Rough figures, taken from calculations and perturbed at random

Crystal & Space group & Case & Theory & Complex binding energy (isolated defects minus complex) for neutral defects [eV] \\
\hline
monoclinic HfO$_{2}$ & P2$_{1}$/c, no. 14 & N$_{\mathrm{O}}$–Si$_{\mathrm{Hf}}$ pair & approximate hybrid DFT (HSE06) & 0.8 \\